Predictions of a model fitted to DFT for materials that may not exist

1. Cu2GeTeS3 in Immm: ML-DFT-r2SCAN largest spin moment within a sphere 0.27 μB
2. Pu2AlSi2 in C2/m: ML-DFT-r2SCAN Debye temperature 293 K
3. LiFe(SeO3)2 in I-42d: ML-DFT-r2SCAN widest phonon gap 93 cm-1
4. Fe3NiGe in P213: ML-DFT-r2SCAN density 8.21 g/cm³
5. Sc2Pd6Pt in C2/m: ML-DFT-r2SCAN interband ε2 (5 eV) 7.74
6. ordered Hf0.5Zr0.5NI0.5Br0.5 in P2: ML-DFT-r2SCAN Debye temperature of the mean phonon frequency 511 K
7. Au6Sn2Sc in C2/m: ML-DFT-r2SCAN colour CIELAB (L*) 85.3
8. Au5Zr2 in C2/c: ML-DFT-r2SCAN interband ε2 (0.75 eV) 46.6
9. La2Pd2Ge in Immm: ML-DFT-r2SCAN reflectance (dip in reflectance) 42.1 %
10. Nd(OH)2Br in P21/m: ML-DFT-r2SCAN volume 14.0 Å³/atom
11. La2Pd3Fe4 in C2/m: ML-DFT-r2SCAN density 8.31 g/cm³
12. Mg3Zn2In4Si5B6O30 in P21/c: ML-r2SCAN + SOC r2SCAN gap with the coupling 4.09 eV
13. Mg2Cu5Pd2SeS6 in P4/mmm: ML-DFT-r2SCAN rms Fermi velocity 2.94 ×10⁵ m/s
14. Ba2YGaTe5 in Cmc21: ML-DFT-HSE06 predicted least direct gap 1.07 eV
15. KCdBr2Cl in P21/m: ML-r2SCAN + SOC r2SCAN gap with the coupling 3.75 eV
16. As2O2Cl6 in P21/c: ML-r2SCAN+rVV10 predicted gap slope with log volume 0.46 eV